Surrogate-model predictions

Pm3̄m SrHg (100) with a Pm3̄m LaCd (100) overlayer | estimated r²SCAN+rVV10 | W_sep: 2.1 J m⁻²
R3̄m Ti₅Al₂C₃ (0001) with a Fm3̄m Rh (111) overlayer | estimated r²SCAN+rVV10 | W_sep: 5.97 J m⁻²
MoSi₂ (101) (molybdenum disilicide structure) with an Ag (001) overlayer | estimated r²SCAN+rVV10 (remark: this method has passed no lab check, and failed one on pairs that react) | W_sep: 2.37 J m⁻²
P4/nmm LaOCl (001) with a P4/mbm YB₄ (110) overlayer | estimated r²SCAN+rVV10 (remark: this method failed a lab check: work of separation) | W_sep: 0.87 J m⁻²
Ti-ended Ti₂AlN (0001) (211 MAX structure) with a Pt (111) overlayer | estimated r²SCAN+rVV10 (remark: this method has passed no lab check, and failed one on pairs that react) | W_sep: 6.56 J m⁻²
Ibam SiSe₂ (010) with a Pnma YCuS₂ (100) overlayer | estimated r²SCAN+rVV10 | W_sep: 0.32 J m⁻²
Pnnm CrB4(100) on P4/mmm TaRu(110) | estimated r²SCAN+rVV10 | W_sep: 6.3 J m⁻²
P4₂/mnm GeO₂ (100) with an I4/mcm Pt₃Ge (211) overlayer | estimated r²SCAN+rVV10 (remark: this method failed a lab check: work of separation) | W_sep: 0.8 J m⁻²
Pm-3m CsPbBr3(110) on Pnnm InS(100) | estimated r²SCAN+rVV10 | W_sep: 0.16 J m⁻²
I4/mmm Cs₂HgO₂ (101) with an I4/mcm Ta₂B (001) overlayer | estimated r²SCAN+rVV10 (remark: this method failed a lab check: work of separation) | W_sep: 0.59 J m⁻²
P6₃/mmc Sr (101̄1) with a Fm3̄m ZrC (100) overlayer | estimated r²SCAN+rVV10 | W_sep: 1.44 J m⁻²
P3̄m1 MgO₂H₂ (0001) with an I4₁/amd SrCu₂O₂ (100) overlayer | estimated r²SCAN+rVV10 | W_sep: 0.62 J m⁻²
Fd3̄m LaRh₂ (110) with a Pm3̄m RuAl (100) overlayer | estimated r²SCAN+rVV10 | W_sep: 4.29 J m⁻²
C2/c Pd₅B₂ (100) with a P6₃/mmc Hf (101̄1) overlayer | estimated r²SCAN+rVV10 | W_sep: 4.12 J m⁻²
R3̄c Al₂O₃ (0001) with a P2₁/m TiS₃ (101̄) overlayer | estimated r²SCAN+rVV10 | W_sep: 0.53 J m⁻²
C2/c LuNbO₄ (110) with a P6₃mc AlN (101̄0) overlayer | estimated r²SCAN+rVV10 | W_sep: 2.05 J m⁻²
P2₁/m PbTi₃O₇ (001) with a P6₃/mmc CuS (0001) overlayer | estimated r²SCAN+rVV10 (remark: this method failed a lab check: work of separation) | W_sep: 0.85 J m⁻²
Pm3̄m RbCaF₃ (100) with a Fm3̄m Cs₂PbCl₆ (100) overlayer | estimated r²SCAN+rVV10 | W_sep: 0.19 J m⁻²
Pm-3m FeCo(110) on Pm-3m SrTiO3(100) | estimated r²SCAN+rVV10 (remark: this method failed a lab check: work of separation) | W_sep: 1.78 J m⁻²
Fm3̄m PrH₂ (111) with a P6₃/mmc Ti₂GaN (0001) overlayer | estimated r²SCAN+rVV10 | W_sep: 2.41 J m⁻²
P63/mmc AgCoO2(0001) on Fm-3m KI(110) | estimated r²SCAN+rVV10 | W_sep: 0.78 J m⁻²
R3m GeTe (112̄0) with a Cmcm YGe (111) overlayer | estimated r²SCAN+rVV10 (remark: this method failed a lab check: work of separation) | W_sep: 1.14 J m⁻²
Pbca PdS₂ (001) with an Ibam Ti₆Ge₅ (010) overlayer | estimated r²SCAN+rVV10 (remark: this method failed a lab check: work of separation) | W_sep: 2.12 J m⁻²
P-3m1 MgAl2C2(10-11) on I4/mmm Na4OI2(001) | estimated r²SCAN+rVV10 | W_sep: 0.24 J m⁻²